a-Si₀.₉₁B₀.₀₉OxNy (N/(N+O) = 0.22)
functional: ML-r2SCAN+rVV10
remark: a learned potential made the glass
formation energy: -2.43 eV per atom

a-Y₀.₈₅Ta₀.₁₅O₁.₆₅
functional: ML-r2SCAN with HSE06's shift
remark: a learned potential made the glass; this method failed a lab check
predicted optical band gap (Tauc): 5.11 eV

Co₂Mn₃C (P4₁32, cubic), Co and Mn on each other's sites, charge: 0
functional: ML-r2SCAN
antisite pair formation energy (nearby sites): 0.36 eV

V₃Ge/Si(110) contact, with segregated C
functional: ML-r2SCAN with HSE06 band edges
remark: this method failed a lab check
E_c − E_F at the interface: 0.44 eV

YPdVIr2 (Imm2)
functional: ML-r2SCAN
predicted electronic band gap: 0.00 eV

Si₀.₈₁₂₅Ge₀.₀₆₂₅Sn₀.₁₂₅/SiGe (3.125% Ge) heterojunction (substrate: Si(001))
functional: ML-HSE06 with spin–orbit coupling
remark: this method failed a lab check
VBO (Si₀.₈₁₂₅Ge₀.₀₆₂₅Sn₀.₁₂₅ relative to Si₀.₉₆₈₇₅Ge₀.₀₃₁₂₅): 0.53 eV

Y₃AcO₆ (Ia3̄, cubic), migration of the O vacancy, ion charge: -2, path: the easiest
functional: ML-HSE06 on a learned potential's paths
migration energy: 0.76 eV

Ga₃Ni₄Y₂ (Cmce, orthorhombic)
functional: ML-r2SCAN, from the Fermi surface
⟨ħω_p⟩: 3.17 eV

VCs₆GeSb₂O₁₁ (I4mm, tetragonal)
functional: ML-r2SCAN
predicted electronic band gap: 0.80 eV

AgGeTaO₅ (C2/c, monoclinic), vacant Ag site
functional: ML-r2SCAN with HSE06 band edges
remark: further charges may be stable
charge-state transition level (0/−) referenced to the VBM: 1.07 eV

ordered Ba₀.₆Ca₀.₄CN₂ (R3c, rhombohedral)
functional: ML-r2SCAN
electron effective mass: 2.00 mₑ

Zn₁₆Ba₂Li(112̄6) slab (R3m, rhombohedral)
functional: ML-r2SCAN+rVV10
work function φ: 3.32 eV

Y₂C₂Te (C2, monoclinic)
functional: ML-r2SCAN, quasi-harmonic to first order
mean linear thermal expansion coefficient at 300 K from r2SCAN: 10.5 ppm/°C

Pd₁₅TaSb₄(001) slab (P4/mmm, tetragonal)
functional: ML-RPBE
ΔE_ads(OH) at the RPBE level: 0.44 eV

NdRbSi₄As₂S₇ (P1, triclinic), at T = 300 K
functional: ML-r2SCAN+rVV10
phonon thermal conductivity of the isotopically pure crystal: 0.87 W/(m·K)

ZrCaAs₂ (R3̄m, rhombohedral)
functional: ML-r2SCAN
ħω_p: 2.18 eV

PtTe/ML SnS₂
functional: ML-r2SCAN+rVV10 with HSE06 band edges
remark: this method failed a lab check
E_c − E_F at the interface: 0.26 eV

Ti2Nb4GeS (P3m1)
functional: ML-r2SCAN+rVV10
formation enthalpy: -0.55 eV per atom

ReGe₂(011̄2) slab (P3̄m1, trigonal)
functional: ML-r2SCAN
work function φ: 4.61 eV

KW(AsO4)2 (C2/m)
functional: ML-HSE06
predicted electronic band gap: 1.80 eV

amorphous As17In8Sb75
functional: ML-r2SCAN+rVV10
remark: a learned potential made the glass
dens.: 6.07 g/cm3

Rb₃GeTe₃ (C2/c, monoclinic), native Te interstitial, at the defect's most favorable μ limit
functional: ML-r2SCAN with HSE06 band edges
remark: further charges may be stable
defect formation enthalpy with the Fermi energy at midgap: 1.05 eV

V(110) on Sr-ended SrSnO3(010) (orthorhombic perovskite structure)
functional: ML-r2SCAN+rVV10 with HSE06 band edges
E_c − E_F at the interface: -0.22 eV

a-Nb₀.₉Hf₀.₁O₂.₄₅
functional: ML-r2SCAN with HSE06's shift
remark: a learned potential made the glass; this method failed a lab check
predicted optical band gap (Tauc): 4.17 eV

RuAuLaO₄ (P2/c, monoclinic)
functional: ML-r2SCAN
predicted electronic band gap: 0.16 eV

Al₂GaCu₃Se₆ (C2, monoclinic), Sb substitutional on Se
functional: ML-r2SCAN with HSE06 band edges
remark: further charges may be stable
charge-state transition level (0/−) referenced to the VBM: 0.77 eV

LiAlC (Fddd)
functional: ML-HSE06
predicted electronic band gap: 1.92 eV

tetragonal TiAl(110)/rhombohedral B₆As(011̄2)
functional: ML-r2SCAN+rVV10
remark: this method failed a lab check
ideal work of separation (W_sep): 3.27 J m⁻²

PbFe₂ZrI₂O₁₂ (P1, triclinic), native I interstitial
functional: ML-r2SCAN with HSE06 band edges
remark: further charges may be stable
charge-state transition level (+/0) referenced to the VBM: 1.97 eV

Rb2Pt(CN)4 (Imma)
functional: ML-r2SCAN+rVV10
formation enthalpy: -0.24 eV per atom

Sn₃Zn₈TiBa₆ (C2/m, monoclinic)
functional: ML-r2SCAN
predicted electronic band gap: 0.00 eV

ordered Ga₀.₅Al₀.₅Te₀.₅S₀.₅ (P3m1, trigonal)
functional: ML-r2SCAN+rVV10
remark: without LO-TO splitting
maximum zone-center phonon frequency (no LO-TO splitting): 437 1/cm